Estimates from a network trained on simulations for possibly hypothetical materials.

formula	symmetry	system	functional	remark	(+1/0) donor level above the valence band [eV]
PtGeSb	C2, No. 5	Te_Sb	ML-DD-RSH-CAM	further charges may be stable	0.20
MgCO3 (magnesium carbonate)	R-3c, No. 167	Br_O	ML-DD-RSH-CAM	further charges may be stable	6.64
RuPSe	P2_1/c, No. 14	F_Se	ML-HSE06	further charges may be stable	0.21
V2CaO5	Pmmn, No. 59	S_O	ML-r²SCAN with HSE06 band edges	further charges may be stable	0.80
La2Sn2O7 (lanthanum stannate)	Fd-3m, No. 227	V_Sn	ML-r²SCAN with HSE06 band edges	further charges may be stable	1.62
Ag2Ga2TeSe3	C2	Tm on Ag's site	ML-HSE06	further charges may be stable; 4f levels left out	1.32
Nd10Se19	P4_2/n, No. 86	P_Se	ML-r²SCAN with HSE06 band edges	further charges may be stable; 4f levels left out	0.10
KMgPO4	Pna21	Fe on Mg's site	ML-HSE06	further charges may be stable	2.42
ZnAs2 (zinc diarsenide)	P4_32_12, No. 96	O_As	ML-r²SCAN with HSE06 band edges	further charges may be stable	0.73
NbLaCa2O6	Pc, No. 7	Zr_La	ML-DD-RSH-CAM	further charges may be stable	5.13
Ga5AgSe8	C2, No. 5	Ag_Ga	ML-r²SCAN with HSE06 band edges	further charges may be stable	0.06
BeZn3O4	Pmn2_1, No. 31	F_O	ML-r²SCAN with HSE06 band edges	further charges may be stable	3.46
SrGe2P2	P4_2mc, No. 105	V_Ge	ML-HSE06	further charges may be stable	0.20
Ho4Ba3O9	R32, No. 155	V_Ba	ML-r²SCAN with HSE06 band edges	further charges may be stable; 4f levels left out	0.53
Sr4As2O	I4/mmm, No. 139	C_O	ML-r²SCAN+rVV10 with HSE06 band edges	further charges may be stable	0.56
ZrS3 (zirconium trisulfide)	P2_1/m, No. 11	As_S	ML-HSE06	further charges may be stable	1.10
ZrBe6O8	Fm-3m, No. 225	Fe_Be	ML-DD-RSH-CAM	further charges may be stable	4.06
MgCd2ZnTe4	I-4	Al on Mg's site	ML-HSE06	further charges may be stable	2.15
ordered In0.5Ga0.5P	R3m, No. 160	Se_P	ML-r²SCAN with HSE06 band edges	further charges may be stable	1.52
WMo3Sc2O15	C2/m, No. 12	V_O	ML-HSE06	further charges may be stable	4.11
Sc2YN3	P-3m1, No. 164	S_N	ML-r²SCAN with HSE06 band edges	further charges may be stable	0.87
GaMgAgSe3	Cm, No. 8	Al_Mg	ML-r²SCAN+rVV10 with HSE06 band edges	further charges may be stable	1.25
BeSiN2 (beryllium silicon nitride)	Pna2_1, No. 33	Si_N	ML-r²SCAN with HSE06 band edges	further charges may be stable	2.75
Ba4Ta2O9	P63/m	H on O's site	ML-HSE06	further charges may be stable	4.31
ordered Sc0.5Ga0.5N	Pna2_1, No. 33	Ge_Ga	ML-DD-RSH-CAM	further charges may be stable	4.11
Ba3Se2P4	C2/c	Te on P's site	ML-HSE06	further charges may be stable	1.14
Ca2Sb2O7	Imma	Y on Ca's site	ML-HSE06	further charges may be stable	3.81
brownmillerite barium indate	-	Sn_In	ML-r²SCAN with HSE06 band edges	further charges may be stable	2.13
Ga2CuAgO4	P-6m2, No. 187	Fe_Cu	ML-r²SCAN with HSE06 band edges	further charges may be stable	1.27
ZnCs3H5	I4/mcm, No. 140	Mn_Zn	ML-r²SCAN with HSE06 band edges	further charges may be stable	0.69
ordered Hf0.5Ti0.5O2	P2/c, No. 13	Nb_Hf	ML-r²SCAN with HSE06 band edges	further charges may be stable	3.48
ordered Mg0.5Cd0.5SiAs2	I-4, No. 82	Al_Mg	ML-r²SCAN+rVV10 with HSE06 band edges	further charges may be stable	1.82